Machine-learning estimates for known or invented materials (not first-principles results).

| Compound | Space group | System | Theory | Result |
|---|---|---|---|---|
| monolayer HfSe2 on NbS2 | - | - | ML-r2SCAN+rVV10 | unrelaxed work of separation 0.27 J/m² |
| Cu₃Sb₂ | #82 | (112) slab | ML-r2SCAN+rVV10 | surface energy 0.79 J/m² |